Surrogate-model predictions

{"formula": "I4/mmm In(101) on F-43m CuI(111)A", "xc": "surrogate r2SCAN+rVV10", "remark": "this method failed a lab check: work of separation", "work of separation per unit area [J/m^2]": 0.47}
{"formula": "V3B4(110) deposited on Nb(100)", "xc": "surrogate r2SCAN+rVV10", "work of separation per unit area [J/m^2]": 4.62}
{"formula": "Pd7Se2(001) deposited on LuMg(100)", "xc": "surrogate r2SCAN+rVV10", "work of separation per unit area [J/m^2]": 4.82}
{"formula": "HfIr3(111) deposited on Ba3V2O8(0001)", "xc": "surrogate r2SCAN+rVV10", "remark": "this method failed a lab check: work of separation", "work of separation per unit area [J/m^2]": 1.06}
{"formula": "Re(0001) on MgTiO3(0001) (ilmenite structure)", "xc": "surrogate r2SCAN+rVV10", "remark": "this method failed a lab check: a work of adhesion's change between two substrates", "interface separation energy [J/m^2]": 0.94}
{"formula": "TaSe3(001) deposited on TiNiSn(110)", "xc": "surrogate r2SCAN+rVV10", "remark": "this method failed a lab check: work of separation", "work of separation per unit area [J/m^2]": 1.65}
{"formula": "Ru5Si3(010) deposited on Bi2In4S9(100)", "xc": "surrogate r2SCAN+rVV10", "remark": "this method failed a lab check: work of separation", "work of separation per unit area [J/m^2]": 1.44}
{"formula": "PdCoO2(01-15) deposited on Zr3GeO8(001)", "xc": "surrogate r2SCAN+rVV10", "remark": "this method failed a lab check: work of separation", "work of separation per unit area [J/m^2]": 1.67}
{"formula": "LaSb(100) deposited on BaCl2(100)", "xc": "surrogate r2SCAN+rVV10", "remark": "this method failed a lab check: work of separation", "work of separation per unit area [J/m^2]": 0.7}
{"formula": "Pt3Sn(111) in contact with Li2O(111)", "xc": "surrogate r2SCAN+rVV10", "remark": "this method failed a lab check: a work of adhesion's change between two substrates", "interface separation energy [J/m^2]": 0.72}
{"formula": "Bi2Sn2O7(110) deposited on MgH2(100)", "xc": "surrogate r2SCAN+rVV10", "work of separation per unit area [J/m^2]": 0.83}
{"formula": "SrMoO4(001) deposited on NaInSe2(01-12)", "xc": "surrogate r2SCAN+rVV10", "work of separation per unit area [J/m^2]": 0.36}